Compound; Symmetry; System; Functional; Remark; Result
Ag5Ge2Sb5; C2/m; (31-3) surface plane; ML-RPBE; -; surface energy 0.19 J/m²
Y5LaCu6; Immm; -; ML-r2SCAN meta-GGA; -; bulk modulus 71 GPa
CdS(10-10)–Hf2Pd interface; -; -; ML-r2SCAN meta-GGA; -; interface energy -0.47 J/m²
Ba2ErCl7; P21/c; (001) surface plane, from the bulk band edges; ML-r2SCAN+rVV10; 4f levels left out; ionization potential 6.97 eV
Ag2MgSiSe4; P21/c; vacant Mg site (VMg), at the defect's most favorable μ limit; ML-r2SCAN with HSE06 band edges; further charges may be stable; formation energy with Fermi level in mid gap 0.39 eV
cadmium(II) selenide; F-43m; In at an interstitial site (In_i); an ML model of the study of a defect (r2SCAN, against HSE06's band edges); further charges may be stable; defect's formation energy in mid-gap, under the growth that favours it 0.85 eV
BaMgAg2Te2Cl2; P4mm; O on Cl's site; ML-DD-RSH-CAM; further charges may be stable; transition level above valence band (0/-1) 0.25 eV
CaPa2S6; P-31m; -; ML-r2SCAN+rVV10; -; mean electron effective mass 10.5 electron masses